Estimates from a network trained on simulations for materials that may not exist.

At the ML-r2SCAN level, CaY2Ge7 (space group Cmmm) shows an imaginary part of the interband dielectric function at 0.75 eV of 49.5.
At the ML-r2SCAN level, MnPd5Au6 (space group Cmmm) shows an imaginary part of the interband dielectric function at 0.75 eV of 29.0.
According to ML-r2SCAN, Mg2PtSn (space group P63/mmc) has an imaginary part of the interband dielectric function at 0.75 eV of 12.0.
At the ML-r2SCAN level, LaMgPd2Zn2 (space group P-3m1) shows an imaginary part of the interband dielectric function at 0.75 eV of 55.